# Predictions of a model fitted to DFT for possibly hypothetical materials (not first-principles results)

Task: estimate the ML-hybrid DFT (HSE06) result for TaTlSe₃ [#155].
Answer: predicted minimum vertical gap between the valence and conduction bands 0.71 eV

Task: estimate the ML-hybrid DFT (HSE06) result for ScAs₂S₂N₃ [#14].
Answer: predicted minimum vertical gap between the valence and conduction bands 2.71 eV

Q: What does ML-r2SCANh give for Ti₂Pt₃Zn₅O₁₅ [#8]?
A: The predicted minimum vertical gap between the valence and conduction bands is 2.72 eV.

Task: estimate the ML-r2SCAN+U result for Mn₃Mg₁₂CaBr₃₂ [#1].
Answer: predicted minimum vertical gap between the valence and conduction bands 4.14 eV